Rough figures, taken from calculations and perturbed at random.

Estimated transition level above valence band (-1/-2) for a Ga–vacancy defect pair (Ga_{Al}–V_{Al}) in θ-Al2O3 (approximate HSE06): about 1.74 eV.
Going by approximate HSE06, the top of the highest hop in which the guest moves for vacancy-mediated Se diffusion on the P sublattice in indium phosphide (InP) (charge state +2) (remark: The guest and the vacancy have formal charges of one sign, so they may repel, and be kept together only by the definition) should be 1.89 eV.
If approximate HSE06 is used for a Li–vacancy defect pair (Li_{Mg}–V_{Mg}) in magnesium oxide (MgO), the resulting binding energy (positive if they attract) (between neutral defects) is 1.10 eV.
The approximate HSE06 + SOC result for the hole barrier from the first layer into the second of the junction between In0.1875Al0.8125As0.4375P0.5625 and In0.1875Al0.3125Ga0.5P, coherently strained to (001)-oriented AlAs0.375P0.625 is 0.2 eV.
Approximate r²SCAN+rVV10 with HSE06 band edges | the 2D heterostructure WSi2N4/W0.5Mo0.5Te2 (remark: this method failed a lab check: barrier for holes) | hole barrier from the lower sheet into the upper | about 1.07 eV
Property: hole barrier; system: ScNiGa2 on ZnO(000-1) (remark: this method failed its lab check); approximate r²SCAN with HSE06 band edges value: about 2.6 eV.
For the transition level above valence band (+1/0) for Al on Zr's site next to interstitial H in monoclinic ZrO2 (P21/c), the approximate r²SCAN value is about 0.1 eV.
In the approximate HSE06 description of Sb in place of As at the interface of Al0.5Ga0.5As on GaAs(001) (1.56×10¹⁴ per cm²), the segregation energy (from the interior of GaAs) is about -0.03 eV.
The table lists the approximate r²SCAN (VASP, relaxed, k points: 4, spin orbit: False) segregation energy from the bulk for In for Si in plane 3 (site 1, with 1 Ge and 3 Si as neighbours) at a contact of amorphous Ni0.50(Si,Ge)0.50 on Si0.5Ge0.5, sample 3 as -0.21 eV.
Approximate HSE06 + SOC | the junction between In0.8125Al0.1875As0.625Sb0.375 and In0.375Ga0.625As0.5Sb0.5, coherently strained to (001)-oriented GaSb | electron barrier from the first layer into the second | about 0.10 eV
Note on a Sc–Ti defect pair (Sc_{Hf}–Ti_{Hf}) in monoclinic HfO2: binding energy (positive if they attract) (between neutral defects) with approximate HSE06 is -0.40 eV.
Approximate HSE06 binding energy (positive if they attract) (between neutral defects) for a Ge–O defect pair (Ge_{Ga}–O_{i}) in beta-Ga2O3: about 1.61 eV.
At the approximate HSE06 level, the partition energy (inside AlN less inside GaN) for Cu as an interstitial at the interface of AlN on GaN(0001) (2.85×10¹⁴ per cm²) is 0.7 eV.
System: Mo0.5W0.5S2 on HfS2; functional: approximate r²SCAN+rVV10 with HSE06 band edges; electron barrier from the lower sheet into the upper: about 0.98 eV.
When a Si–vacancy defect pair (Si_{Al}–V_{As}) in aluminum arsenide (AlAs) (remark: Si_Al–v_As can rearrange into a lower defect) is treated with approximate HSE06, the metastable transition level below conduction band (+2/+1) is about 1.03 eV.
